ML-r2SCAN+U+rVV10 gives the (10-12) surface of SnMn2O6 (space group P-31m) a specific surface energy of 1.66 J m-2.

ML-HSE06 with spin–orbit coupling predicts that the interface of Ge₀.₈₄₃₇₅Si₀.₁₅₆₂₅ with Si₀.₅₃₁₂₅Ge₀.₄₀₆₂₅Sn₀.₀₆₂₅, strained to In₀.₁₂₅Ga₀.₈₇₅As (001) (remark: this method failed a lab check) has a conduction-band offset (Si₀.₅₃₁₂₅Ge₀.₄₀₆₂₅Sn₀.₀₆₂₅ minus Si₀.₁₅₆₂₅Ge₀.₈₄₃₇₅) of -0.24 eV.

ML-r2SCAN predicts that Ti5BeSb2 (space group I4/mcm) has a ΔHf of -0.51 eV per atom.

ML-HSE06 with spin-orbit coupling where it matters, over all directions predicts that As₉BiP₆S₃Te₃ (space group P1̄) has an effective mass of electrons of 0.50 mₑ.

ML-r2SCAN+rVV10 gives Ge₃Pb₆S₄Se₈ (space group Cm) a ΔHf of -0.54 eV per atom.

ML-r2SCAN+rVV10 gives amorphous hafnium silicon aluminum oxide (Si/(Hf+Si+Al) = 0.16, Al/(Hf+Si+Al) = 0.08) (remark: a learned potential made the glass) an E-modulus of 135 GPa.

ML-r2SCAN predicts that a (110)-oriented As₂SiZn₄ surface (space group I4/mcm) has a work function Φ of 4.47 eV.

ML-r2SCAN gives the Ga–Ba exchange defect in BaGa₂ (space group P6/mmm) (charge: 0) a defect formation energy E_form of a closely spaced antisite pair of 4.40 eV.